Approximate values from a learned model (not calculations):

With ML-r2SCAN+U, we obtain for Mn4Nb2O9 (P-3c1, trigonal) an electron m* (∥ c) of 2.3 m_e.

With ML-r²SCAN, we obtain for Li3Sc3ZrSe8 (R-3m, rhombohedral) an electron m* (∥ c) of 1.4 m_e.

With ML-r²SCAN, we obtain for PbSi3O8 (P3221, trigonal) an electron m* (∥ c) of 0.9 m_e.

Calculations on YAgSeS (P3m1, trigonal) with ML-r²SCAN yield an electron m* (∥ c) of 1.1 m_e.